Estimates, from a fitted model

For each compound: ML-estimated polycrystalline bulk modulus [GPa]; ML-estimated melting point [K]; ML-estimated thermal conductivity [W/(m K)]; ML-estimated enthalpy of formation from the elements [eV/atom]; ML-estimated Debye characteristic temperature [K]
Bi2Ti2S7 42, 1154, 0.94, -0.92, 231
Bi<sub>0.16</sub>Sb<sub>1.84</sub>Te<sub>3</sub> 37, 853, 1.18, -0.13, 165
Mg0.59Ga1.41O3 (space group C2/m) 170, 2111, 12.2, -2.50, 589
Ba<sub>2</sub>Fe<sub>3</sub>O<sub>9</sub>V 100, 1576, 2.32, -2.39, 387
BaS<sub>8</sub>V<sub>6</sub> 80, 1822, 2.04, -1.30, 382
Ta<sub>0.78</sub>W<sub>0.22</sub> 220, 3046, 47.2, -0.04, 274
LaMn<sub>0.88</sub>Ga<sub>0.12</sub>O<sub>3</sub> 140, 1998, 4.07, -2.97, 428
GdAsS4 43, 1185, 1.92, -1.02, 248
BeF<sub>6</sub>Sn 18, 950, 5.4, -3.02, 349
BiNOSr 63, 1272, 2.31, -1.26, 236
CaMn<sub>2</sub>N<sub>5</sub> 78, 1183, 5.9, -0.27, 451
KNO<sub>8</sub>Si<sub>3</sub> 46, 983, 2.12, -2.39, 430
InO<sub>2</sub>Rb 100, 1717, 4.19, -1.82, 358
Ni7.91Pt0.15Pd1.794Sn3.146 170, 1427, 36.6, -0.30, 351
Bi<sub>2</sub>Cl<sub>3</sub>N 33, 684, 0.71, -0.67, 165
H<sub>2</sub>Ta 180, 1309, 38.7, -0.16, 394
NbO<sub>6</sub>TmZn<sub>2</sub> 160, 1790, 2.19, -2.76, 442
EuH (space group Fm-3m, cubic) 29, 1108, 3.62, -0.53, 233
NaCu<sub>0.91</sub>Fe<sub>0.09</sub>As 44, 961, 2.84, -0.35, 244
AuNa<sub>3</sub>O<sub>3</sub> 47, 992, 2.18, -1.25, 294
PbO<sub>1.7712</sub>S<sub>0.1968</sub> 43, 1131, 1.12, -1.34, 182
BaF<sub>7</sub>Mg<sub>2</sub>Na 66, 1228, 1.98, -3.82, 419
GaCuNb2 170, 1586, 19.9, -0.24, 370
GeMg 54, 977, 14.8, -0.21, 347